Machine-learning estimates, not calculations

Q: What does ML-predicted HSE give for Br on Te's site next to Ga on Zn's site in ZnTe [F-43m]?
A: The binding energy of the complex (Br_Te⁺ + Ga_Zn⁺ -> (Br_Te-Ga_Zn)²⁺, energy released on pairing) is -0.21 eV.

Q: What does ML-predicted r²SCAN give for the tungsten–vacancy pair moving on the aluminum sublattice in corundum Al2O3 (neutral charge state)?
A: The migration barrier is 2.93 eV.

Q: What does estimated HSE give for the nitrogen interstitial complexed with the hafnium vacancy in baddeleyite-type HfO2?
A: The binding energy of the complex (V_Hf⁻ + N_i²⁺ -> (V_Hf-N_i)⁺, energy released on pairing) is 4.51 eV.

Q: What does estimated r²SCAN give for the boron–vacancy pair moving on the nickel sublattice in fcc Ni?
A: The migration barrier is 1.17 eV.